These calculated values have been blurred a little, so none is exact

beta-Ga2O3 (C2/m), Al on Ga's site next to Ca on Ga's site | approximate HSE06 hybrid DFT | (0/-1) CTL above the VBM: 1.06 eV
GaN, carbon-zinc pair (C(N)–Zn(Ga)) | approximate HSE06 hybrid DFT | (-1/-2) CTL above the VBM: 1.97 eV
monoclinic HfO2 (No. 14), lutetium-scandium pair (Lu(Hf)–Sc(Hf)) | approximate HSE06 hybrid DFT (remark: the host may rearrange around Lu_Hf–Sc_Hf(+2); the host may rearrange around Lu_Hf–Sc_Hf(+1)) | (+2/+1) CTL above the VBM: 0.33 eV